LaB6/N-terminated diamond(111) interface | ML-r2SCAN with HSE06 band edges (remark: this method failed a lab check) | Schottky barrier Φn: 0.80 eV